Crystal; Space group; Method; σ_abs/V for a small spherical nanoparticle in water at λ = 700–1350 nm [μm²/μm³]
ZnCr3CoNi2N5; P4/mmm; ML-r2SCAN; 6.06
YZrPt2; No. 38; ML-r2SCAN; 6.25